ML estimates for possibly hypothetical materials (not simulated directly)

We ran an ML model of a dielectric-dependent hybrid+SOC on the junction between PbTiO3 and Y0.5La0.5ScO3 on SrTiO3(001) (remark: this method failed a lab check) and found that its conduction band step from the first layer to the second layer is 2.90 eV.